Predictions of a model fitted to DFT for possibly hypothetical materials (not calculations)

compound & symmetry & theory & result \\
\hline
Fe2W3O8 & Cm & ML-r²SCAN+U & highest figure of merit for piezoelectric energy harvesting 3.5 GPa \\
Fe-Cu-Ni-Sn compound Fe$_3$Cu$_2$Ni$_{60}$Sn$_{15}$ & P4/mmm & ML-DFT-r2SCAN & saturation magnetisation μ_0M_s 0.31 T \\